Estimated by a model fitted to DFT

Formula & Theory & Remark & Result \\
\hline
Ta$_2$O$_5$(111) (B-type pentoxide structure) with a Cu(111) overlayer & ML-r2SCAN+rVV10 & this method failed a lab check: a work of adhesion's change between two substrates & interfacial cleavage energy 0.93 J/m2 \\
P4/mmm FePt(101) on P-421c Pd4Se(110) & ML-r2SCAN+rVV10 & - & work of separation (WoS) 3.05 J/m2 \\
Cmcm Ca3VN3(010) on R-3 ZnTiO3(0001) & ML-r2SCAN+rVV10 & - & work of separation (WoS) 2.04 J/m2 \\
monoclinic CoGe(001) on an orthorhombic BaH$_2$(100) substrate & ML-r2SCAN+rVV10 & this method failed a lab check: work of separation & work of separation (WoS) 2.11 J/m2 \\